ML estimates for known or invented materials (not calculations):

[ML-r2SCAN meta-GGA] CaRuO3 in Pm-3m, (1 0 0) surface plane: surface energy = 1.24 J m⁻²
[ML-r²SCAN+rVV10 with HSE06 band edges] TaS2/1L-BiOBr contact (remark: this method failed a lab check): electron injection barrier = 1.23 eV
[ML-HSE06+SOC] ZnxCd1−xSe (x = 0.4375)/Al0.625Ga0.375As0.75Sb0.25 on InP(001) (remark: this method failed a lab check): VBO (Zn0.4375Cd0.5625Se − Al0.625Ga0.375As0.75Sb0.25) = -0.93 eV
[ML-r²SCAN with HSE06's shift] melt-quenched amorphous vanadium-hafnium-selenium (24 at.% V, 12 at.% Hf and 64 at.% Se) (remark: a learned potential made the glass; this method failed a lab check): estimated Tauc gap = 1.83 eV